{"formula": "a-Ge23Ti10.3O66.7", "xc": "ML-r²SCAN+rVV10", "remark": "a learned potential made the glass", "energy of formation ΔEf [eV atom⁻¹]": -2.19}